Machine-learning estimates, not calculations

{"compound": "ferroelectric orthorhombic HfO₂", "system": "nearest-neighbor La_Hf–F_O pair", "method": "surrogate HSE", "pair binding energy (F_O• + La_Hf• ⇌ (F_O–La_Hf)••, energy cost of separating the pair) [eV]": 0.09}